Rough figures, taken from calculations and perturbed at random

* bixbyite indium sesquioxide (space group Ia-3, no. 206), titanium–vacancy complex (Ti_In–v_In): approximate DFT-HSE06 (remark: the host may rearrange around Ti_In–v_In(+1)) binding energy E_b for Ti_In[+] + v_In[0] -> (Ti_In-v_In)[+] (energy cost of separating the pair) 0.51 eV
* alpha-gallium(III) nitride, carbon–zinc complex (C_N–Zn_Ga): approximate DFT-HSE06 binding energy E_b for C_N[0] + Zn_Ga[-] -> (C_N-Zn_Ga)[-] (energy cost of separating the pair) 0.69 eV
* rutile germanium oxide, fluorine–vacancy complex (F_O–v_O): approximate DFT-HSE06 binding energy E_b for F_O[+] + v_O[0] -> (F_O-v_O)[+] (energy cost of separating the pair) 0.55 eV
* cubic cadmium telluride, phosphorus–vacancy complex (P_Te–v_Te): approximate DFT-HSE06 binding energy E_b for neutral pair from neutral constituents (energy cost of separating the pair) 1.11 eV